| crystal | functional | remark | dielectric constant κ (static) |
|---|---|---|---|
| amorphous W68Ni21Ca11 oxide | ML-r2SCAN | a learned potential made the glass | 10.2 |
| non-crystalline Ga37S33Si30 | ML-r2SCAN | a learned potential made the glass | 14.1 |
| amorphous Si72Pd14Ta14 oxide | ML-r2SCAN | a learned potential made the glass | 5.72 |
| non-crystalline In8S60Te32 | ML-r2SCAN | a learned potential made the glass | 18.2 |
| non-crystalline W0.49Sn0.38Te0.13O2.49 | ML-r2SCAN | a learned potential made the glass | 12.6 |
| non-crystalline Zr0.51Al0.22Y0.17Ba0.1O1.705 | ML-r2SCAN | a learned potential made the glass | 18.1 |
| amorphous Si78Y14Zr8 oxynitride with 47% N | ML-r2SCAN | a learned potential made the glass | 9.5 |
| non-crystalline Co42H6Zr52 (ρ = 2.957 g/cm³) | ML-r2SCAN | a learned potential made the glass | 17.4 |
| non-crystalline Ta0.78Sc0.14Hf0.08O2.32 | ML-r2SCAN | a learned potential made the glass | 18.7 |
| amorphous In40Zn39As21 oxide | ML-r2SCAN | a learned potential made the glass | 13.6 |
| non-crystalline Hf0.55B0.45O1.775 | ML-r2SCAN | a learned potential made the glass | 11.8 |
| amorphous Sb15Zn19S35Se31 | ML-r2SCAN | a learned potential made the glass | 14.8 |
| non-crystalline Ni41Se59 | ML-r2SCAN | a learned potential made the glass | 14.7 |
| non-crystalline In0.73Ga0.14Sn0.13O1.565 | ML-r2SCAN | a learned potential made the glass | 15.5 |
| amorphous Ni74La21Si5 oxide | ML-r2SCAN | a learned potential made the glass | 15.6 |
| amorphous Hf73Y15Al12 oxide | ML-r2SCAN | a learned potential made the glass | 18.1 |
| non-crystalline W0.6Bi0.32Ti0.08O2.44 | ML-r2SCAN | a learned potential made the glass | 16.2 |
| amorphous Si15Ge37Te48 | ML-r2SCAN | a learned potential made the glass | 21.8 |
| non-crystalline Hf0.53Ti0.25Al0.22O1.89 | ML-r2SCAN | a learned potential made the glass | 18.8 |
| amorphous Si49Hf21Ba20Mg10 oxynitride with 44% N | ML-r2SCAN | a learned potential made the glass | 12.0 |
| amorphous Zr50La29Se21 | ML-r2SCAN | a learned potential made the glass | 20.1 |
| non-crystalline K0.38Hf0.32La0.18Mg0.12O1.22 | ML-r2SCAN | a learned potential made the glass | 14.5 |
| amorphous Zn31W27Ga27Si15 oxide | ML-r2SCAN | a learned potential made the glass | 9.3 |
| amorphous Si70Ca21O9 at 2.334 g/cm³ | ML-r2SCAN | a learned potential made the glass | 15.8 |